Estimates for ideal, clean interfaces

Ni<sub>3</sub>Si(110)/Pb(111) by ML-r2SCAN+rVV10 -> work of separation 2.77 J/m²
Fm-3m Au(100) on R-3m Ti8C5(01-12) by ML-r2SCAN+rVV10 -> work of separation 2.82 J/m²
MnBi(10-10)/NiAl(110) by ML-r2SCAN+rVV10 -> work of separation 1.44 J/m²
Fe(110) on B-ended W2B(001) (CuAl2 structure) by ML-r2SCAN+rVV10 (remark: this method has passed no lab check, and failed one on pairs that react) -> work of separation 4.73 J/m²